Compound & Symmetry & System & Method & Remark & Result \\
\hline
NaSbP2S6 & P21/c & - & ML-r2SCAN & - & electron effective mass 1.69 electron masses \\
melt-quenched amorphous Ge15Sb25Se5Te55 & - & - & ML-r²SCAN with HSE06's shift & a learned potential made the glass; this method failed a lab check & estimated Tauc gap 0.62 eV \\
cadmium silicon diphosphide & #115 & Va_P, in the growth that favours it most & ML-r²SCAN+rVV10 with HSE06 band edges & further charges may be stable & formation energy with Fermi level in mid gap 1.62 eV \\
F-43m ZnS (110) on a C2/m Nb2Se (001) substrate & - & - & ML-r²SCAN+rVV10 & this method failed a lab check & work of separation 0.62 J/m² \\
ZrPd3 on α-Ga2O3(0001) & - & - & ML-r²SCAN with HSE06 band edges & this method failed a lab check & electron barrier 0.61 eV \\
melt-quenched amorphous Si0.56Hf0.44O2 & - & - & ML-r²SCAN+rVV10 & a learned potential made the glass & density 5.08 g/cm³ \\
LuSc2BiPt4 & Fd-3m & (111) surface & ML-r2SCAN & - & surface energy 1.06 J/m² \\
NaCu2Si2 & I4/mmm & - & ML-r2SCAN & - & plasma frequency 6.14 eV \\
Cu3Rh4Si & #139 & (114) face & ML-r2SCAN & - & surface energy 1.93 J/m² \\
Pm-3m LaAlO3 (110) grown on Fm-3m CaF2 (110), fit 2 & - & - & ML-r²SCAN+rVV10 with HSE06 band edges & - & valence offset (film less substrate) 3.23 eV \\
Ba4SiTe2 & #3 & - & ML-r²SCANh & - & formation energy -1.38 eV per atom \\
CdMg2P2 & #156 & - & ML-r2SCAN & without LO-TO splitting & highest zone-center phonon 341 cm⁻¹ \\